## Ag2GeTe2S (space group Cmc21, no. 36), Sb_Te, in the growth regime where the defect forms most readily
ML-r²SCAN+rVV10 with HSE06 band edges results
remark: further charges may be stable
ΔH_f (E_F = E_VBM + E_g/2): 0.83 eV

## B4C (space group Cm, no. 8), In_C
an ML model of the study of a defect (r²SCAN, against HSE06's band edges) results
remark: further charges may be stable
defect formation energy for a midgap Fermi level, minimized over the allowed atomic chemical potentials: 5.96 eV

## B3As2P (space group Cc, no. 9), Be_B, in the growth regime where the defect forms most readily
ML-r²SCAN with HSE06 band edges results
remark: further charges may be stable
ΔH_f (E_F = E_VBM + E_g/2): 0.43 eV

## GaTe (space group C2/m, no. 12), As_Te, in the growth regime where the defect forms most readily
ML-r²SCAN+rVV10 with HSE06 band edges results
remark: further charges may be stable
ΔH_f (E_F = E_VBM + E_g/2): 0.27 eV

## GeSe2 (space group I-42d, no. 122), H_i
an ML model of the study of a defect (r²SCAN+rVV10, against HSE06's band edges) results
remark: further charges may be stable
defect formation energy for a midgap Fermi level, minimized over the allowed atomic chemical potentials: 1.48 eV

## MgCd2S3 (space group Imm2, no. 44), Pt_Cd, in the growth regime where the defect forms most readily
ML-r²SCAN with HSE06 band edges results
remark: further charges may be stable
ΔH_f (E_F = E_VBM + E_g/2): 2.17 eV

## Cs2KAlSb2 (space group Ibam, no. 72), Va_Sb, in the growth regime where the defect forms most readily
ML-r²SCAN+rVV10 with HSE06 band edges results
remark: further charges may be stable
ΔH_f (E_F = E_VBM + E_g/2): 1.40 eV

## MgAl2C2 (space group P-3m1), interstitial Al, in the growth that favours it most
ML-r²SCAN with HSE06 band edges results
remark: further charges may be stable
ΔH_f (E_F = E_VBM + E_g/2): 5.36 eV

## ScSiSe3 (space group P-31m, no. 162), Al_Sc, in the growth regime where the defect forms most readily
ML-r²SCAN with HSE06 band edges results
remark: further charges may be stable
ΔH_f (E_F = E_VBM + E_g/2): 0.12 eV

## Sr2CoTaO6 (space group Fm-3m, no. 225), Fe_Ta, in the growth regime where the defect forms most readily
ML-r²SCAN with HSE06 band edges results
remark: further charges may be stable
ΔH_f (E_F = E_VBM + E_g/2): 0.76 eV

## Ag2CdSiTe4 (space group I-42m), Li on Cd's site, in the growth that favours it most
ML-r²SCAN+rVV10 with HSE06 band edges results
remark: further charges may be stable
ΔH_f (E_F = E_VBM + E_g/2): 0.00 eV

## Rb2USi3O9 (space group P63/m, no. 176), Va_O, in the growth regime where the defect forms most readily
ML-r²SCAN with HSE06 band edges results
remark: further charges may be stable
ΔH_f (E_F = E_VBM + E_g/2): 1.54 eV

## Mg3ZnO4 (space group Pmmm), Tl on Mg's site, in the growth that favours it most
ML-r²SCAN with HSE06 band edges results
remark: further charges may be stable
ΔH_f (E_F = E_VBM + E_g/2): 2.38 eV

## ordered Sn0.75Ge0.25O2 (space group Immm, no. 71), Y_Sn, in the growth regime where the defect forms most readily
ML-r²SCAN with HSE06 band edges results
remark: further charges may be stable
ΔH_f (E_F = E_VBM + E_g/2): 2.38 eV

## ordered PbZr0.5Ti0.5O3 (space group P4mm, no. 99), Va_O, in the growth regime where the defect forms most readily
ML-r²SCAN with HSE06 band edges results
remark: further charges may be stable
ΔH_f (E_F = E_VBM + E_g/2): 0.21 eV

## chekhovichite (Bi2Te2O5(TeO3)2), B_O, in the growth regime where the defect forms most readily
ML-r²SCAN with HSE06 band edges results
remark: further charges may be stable
ΔH_f (E_F = E_VBM + E_g/2): 4.28 eV

## SrTiN2 (space group P4/nmm, no. 129), S_N, in the growth regime where the defect forms most readily
ML-r²SCAN with HSE06 band edges results
remark: further charges may be stable
ΔH_f (E_F = E_VBM + E_g/2): 1.15 eV

## ordered In0.5Al0.5P (space group P-4m2, no. 115), Ge_P, in the growth regime where the defect forms most readily
ML-r²SCAN with HSE06 band edges results
remark: further charges may be stable
ΔH_f (E_F = E_VBM + E_g/2): 0.92 eV

## PbPtF6 (space group R-3, no. 148), vanadium-on-platinum substitution, in the growth regime where the defect forms most readily
ML-r²SCAN with HSE06 band edges results
remark: further charges may be stable
ΔH_f (E_F = E_VBM + E_g/2): 0.51 eV

## C6H10O3 (space group P-1, no. 2), Ca_i
an ML model of the study of a defect (r²SCAN, against HSE06's band edges) results
remark: further charges may be stable
defect formation energy for a midgap Fermi level, minimized over the allowed atomic chemical potentials: 4.70 eV

## ordered Sc0.5In0.5N (space group Pmc21, no. 26), N_In, in the growth regime where the defect forms most readily
ML-r²SCAN with HSE06 band edges results
remark: further charges may be stable
ΔH_f (E_F = E_VBM + E_g/2): 5.95 eV

## CaIn2Se4 (space group Fddd, no. 70), Se_i, in the growth regime where the defect forms most readily
ML-r²SCAN with HSE06 band edges results
remark: further charges may be stable
ΔH_f (E_F = E_VBM + E_g/2): 0.79 eV

## Al3In2Te3As5 (space group P21/c, no. 14), H_i
an ML model of the study of a defect (r²SCAN+rVV10, against HSE06's band edges) results
remark: further charges may be stable
defect formation energy for a midgap Fermi level, minimized over the allowed atomic chemical potentials: 1.33 eV

## Be15TiS16 (space group I-43m, no. 217), Ti_S, in the growth regime where the defect forms most readily
ML-r²SCAN with HSE06 band edges results
remark: further charges may be stable
ΔH_f (E_F = E_VBM + E_g/2): 3.90 eV

## SrLaInO4 (space group Pca21), Ho on La's site, in the growth that favours it most
ML-r²SCAN with HSE06 band edges results
remark: further charges may be stable
ΔH_f (E_F = E_VBM + E_g/2): 0.42 eV

## Mg2ZnSeS2 (space group Cmc21), As on Se's site, in the growth that favours it most
ML-r²SCAN with HSE06 band edges results
remark: further charges may be stable
ΔH_f (E_F = E_VBM + E_g/2): 1.10 eV

## C4H4O4Br2 (space group C2/c, no. 15), Br_i, in the growth regime where the defect forms most readily
ML-r²SCAN with HSE06 band edges results
remark: further charges may be stable
ΔH_f (E_F = E_VBM + E_g/2): 2.41 eV

## BaWO4 (space group I41/a, no. 88), Pr_Ba, in the growth regime where the defect forms most readily
ML-r²SCAN with HSE06 band edges results
remark: further charges may be stable
ΔH_f (E_F = E_VBM + E_g/2): -1.09 eV

## LaSe2 (space group P21/c), N on Se's site, in the growth that favours it most
ML-r²SCAN+rVV10 with HSE06 band edges results
remark: further charges may be stable
ΔH_f (E_F = E_VBM + E_g/2): 3.27 eV

## ordered In0.875Ga0.125P (space group F-43m, no. 216), H_i
an ML model of the study of a defect (r²SCAN+rVV10, against HSE06's band edges) results
remark: further charges may be stable
defect formation energy for a midgap Fermi level, minimized over the allowed atomic chemical potentials: 1.53 eV

## BaSeO3 (space group P21/m), interstitial O, in the growth that favours it most
ML-r²SCAN with HSE06 band edges results
remark: further charges may be stable
ΔH_f (E_F = E_VBM + E_g/2): 1.83 eV

## MgSnAs2 (space group I-42d), Al on Mg's site, in the growth that favours it most
ML-r²SCAN+rVV10 with HSE06 band edges results
remark: further charges may be stable
ΔH_f (E_F = E_VBM + E_g/2): 0.10 eV